# ML estimates for possibly hypothetical materials (not calculations)

ML-r2SCAN+U run on Mn3(As2O7)2 [P1, #1] finished: ρ_calc = 4.23 g/cm^3
ML-HSE06+SOC run on Sc2S2Se [R-3m, #166] finished: density of states effective mass of holes = 0.76 m_0
ML-r2SCAN+rVV10 run on Ir(111) on Ti5Si3(10−10) (remark: this method failed a lab check) finished: effective work of adhesion min(W_sep, 2γ_metal) = 5.4 J/m²
ML-HSE06 run on ScSiTe3 [P-31m, #162], Te-site Sn (Sn_Te) (remark: further charges may be stable) finished: transition level ε(+1/0) measured down from the CBM = 0.75 eV
ML-r²SCAN run on BaBiGaO6 [P-31c, #163] finished: SOC-corrected cohesive energy = 4.16 eV/atom
ML-r²SCAN run on La4Sn2Ge [C2/m] finished: lowest free-carrier plasma energy = 1.37 eV
ML-r²SCAN run on BaZnSnS4 [Ama2, #40] finished: r²SCAN bandgap excluding SOC = 2.79 eV
ML-r²SCAN run on Hf4Sc17In15Ni6 [Cmcm, #63] finished: logarithmic volume derivative of the magnetic moment = 1.28
ML-r²SCAN run on MgVAs [P4/nmm, #129] finished: volume = 16.7 Å3/atom
ML-PBEsol run on Ba3Nb2CuBi3 [F-43m, #216] finished: N(EF) = 0.70 per eV per atom
ML-r2SCAN+rVV10 run on Ba3CaAl2Se2S5 [Cccm, #66], 300 K finished: percentage contribution of tunneling to thermal conductivity = 10.9
ML-r²SCAN run on CeMgAg [P-62m, #189] finished: magnetization = 0.162 T